ML estimates for possibly hypothetical materials (not calculations)

| Crystal | Space group | Method | Integrated IR intensity (strongest peak) [km/mol] |
|---|---|---|---|
| K₅(PO₄)F₂ | Amm2, orthorhombic | ML-r²SCAN | 885 |
| CaSnSeO₅ | C2/c, monoclinic | ML-r²SCAN | 1118 |
| Ca₄InGa₃Au₄Se₁₂ | Cm, monoclinic | ML-r2SCAN+rVV10 and r2SCAN | 518 |
| CaSO4 | P21/c | ML-r²SCAN | 705 |
| AgMo(SeO₄)₂ | C2/m, monoclinic | ML-r2SCAN+U and HSE06 | 2603 |
| CsIn₃Cr₂O₈(OH)₆ | R3̄m, rhombohedral | ML-r²SCAN | 3966 |
| InGeSe₃ | C2/m, monoclinic | ML-r2SCAN+rVV10 and r2SCAN | 254 |
| La₂TiMnSe₆ | P2₁/c, monoclinic | ML-r2SCAN+U and PBEsol+U | 882 |
| TlCaMnBr₅ | C2/c, monoclinic | ML-r2SCAN+U+rVV10 and HSE06 | 220 |
| GeS₂ | P2₁/c, monoclinic | ML-r2SCAN+rVV10 and r2SCAN | 214 |
| In3SbAsP | Cm | ML-r2SCAN+rVV10 and r2SCAN | 347 |
| AsOBr | Cc, monoclinic | ML-r2SCAN+rVV10 and r2SCAN | 656 |